Neither calculated nor measured, every value below is a machine-learned model's estimate of what the named method would find. Some random noise has been added.

Question: For the nearest-neighbour pair of substitutional Al on the B site and an interstitial vanadium atom in BAs (F-43m), what is the pair binding strength (energy by which the neutral pair lies below its separate neutral constituents) in ML-estimated HSE06? Answer: 0.6 eV.
Note on a pair of adjacent defects in zinc-blende GaP comprising one Br atom in place of a host P atom and Ru at an interstitial site: pair stabilization energy (energy saved by combining two neutral defects into a neutral complex) with ML-estimated HSE06 is about 0.6 eV.
Entry for a single Cu atom replacing Ti adjacent to the Mo-on-Ti substitution in rutile TiO2 (remark: all defects neutral): ML-estimated HSE06 binding energy = 1.92 eV.
Checked the ML-estimated HSE06 binding energy for θ-Al2O3 with one Br atom in place of a host O atom sitting right next to an empty Al lattice site (remark: all defects neutral) and got about 7.71 eV.
ML-estimated HSE06 | the nearest-neighbour pair of the Cu interstitial and the Bi-on-C substitution in 4H-SiC | neutral complex binding energy | 0.0 eV
Q: What is the ML-estimated HSE06 pair binding energy for the first-neighbour pair formed by the Cu-on-Mg substitution and an extra Na atom between lattice sites in rock-salt MgO (remark: all defects neutral)? A: about 6.77 eV.
